Within ML-r²SCAN, Pd3Ta on a-Al2O3, interfacial oxygen 4.5 nm⁻² (remark: a learned potential made the glass; this method failed a lab check) is found to have an effective workfunction Φ_eff of 5.15 eV.
Be3Si on amorphous ZrO2 was studied in ML-r²SCAN (remark: a learned potential made the glass; this method failed a lab check), where its effective workfunction Φ_eff equals 3.63 eV.